Predictions of a model fitted to DFT

- AgGeTe₃ (0001) surface (R3m, No. 160): ML-r²SCAN+rVV10 work function 5.17 eV